A fitted model's guesses for real and hypothetical materials:

| Crystal | Space group | Method | Result |
|---|---|---|---|
| Ge7 O48 Pt16 Ti1 | C2/c | ML-r2SCAN and r2SCAN+rVV10 | Δn 0.231 |
| GaGeS3 | Pnma | ML-r2SCAN and r2SCAN+rVV10 | refractive index n 2.56 |